Compound  Space group  System  Theory  Remark  Result
Na3TbMg3Cu5Si5  R3m  -  ML-DFT (r2SCAN)  -  E-modulus 106 GPa
Zn3Be3Ta6N14  P1  -  ML-r2SCAN shifted to the HSE06 gap  -  photon energy at which the direct absorption coefficient reaches 10 μm⁻¹ 3.71 eV
AgLiSiF6  P212121  -  ML-DFT (r2SCAN)  -  estimated Eg^dir 3.78 eV
Ga4Zn3AgSr2  C2/m  -  ML-DFT (r2SCAN)  -  position of the lowest plasmon resonance 12.1 eV
Ir3Ni5  Cmmm  -  ML-DFT (r2SCAN)  -  visible transmittance T_vis at a film thickness of 10 nm 12.5 %
Mn3Co2S8  C2/m  -  ML-r2SCAN+rVV10  -  bulk-to-shear modulus ratio 1.60
Zr5Te  Cmmm  -  ML-DFT (r2SCAN)  -  reflectance at 650 nm 56.4 %
Ta3Ca4SbO14  P21/c  -  ML-r2SCAN shifted to the HSE06 gap  -  n∞ 1.99
InNi2S3  Pc  -  ML-DFT (r2SCAN)  -  cohesive energy 3.92 eV atom⁻¹
Pt3Ge  Cmcm  -  ML-DFT (r2SCAN)  -  imaginary dielectric function ε2 (interband only) at 0.75 eV 50.6
SrIn22Ni7As14Au2  P4/nmm  -  ML-DFT (r2SCAN)  -  imaginary dielectric function ε2 (interband only) at 2 eV 24.1
Fd-3m HfW2(111) on Fm-3m TaN(100)  -  -  ML-r2SCAN+rVV10  -  Φ(HfW2) − Φ(TaN) 1.99 eV
NiCoTi3Sc38  Im-3  -  ML-DFT (r2SCAN)  -  reflectance at 550 nm 52.3 %
PtMgLa2O6  P21/c  at T = 300 K  ML-DFT (r2SCAN)  -  phonon thermal diffusivity Dph 1.93 mm²/s
ZrYLiSe4  Imma  -  ML-r2SCAN+rVV10 shifted to the HSE06 gap  -  RI at 589 nm (along c) 3.02
Mg7Y  Immm  -  ML-DFT (r2SCAN)  probably metallic, and in good metals electrons carry most of the heat  minimal lattice thermal conductivity (k_min) 0.776 W m-1 K-1